Estimates, from a fitted model

# ML-estimated bulk modulus [GPa]; ML-estimated thermal conductivity k [W/(m K)]; ML-estimated volume per atom [Å^3]; ML-estimated coefficient of linear thermal expansion [10⁻⁶/K]
C1 Ca8 La2 N14 Si6: 122 3.32 13.71 8.0
Sn3 Te2: 36.7 9.9 30.8 17.8
Te3Bi0.07Sb1.93: 36.5 1.24 32.0 16.6
Al6 Ni3 O16 Te2 Y4: 131 3.88 12.70 8.5
Si3Mo2Se4Cl8O2: 16.7 1.77 25.3 19.0
C5 Co4: 253 14.2 8.46 9.1
Na0.72Cs0.28MnP: 34.8 4.34 21.6 22.1
CuCr0.2Mg0.8O2: 143 3.78 10.49 9.1